O-terminated diamond (110) contacted by PtGe2
functional: ML-DFT-r2SCAN
γ_int: 0.86 J m⁻²

HfAl3 on Si(001)
functional: ML-DFT-r2SCAN
γ_int: 1.12 J m⁻²

Zr2Cu on AlN(000-1)
functional: ML-DFT-r2SCAN
γ_int: 1.46 J m⁻²

LaRh2 on Si(110)
functional: ML-DFT-r2SCAN
γ_int: -0.93 J m⁻²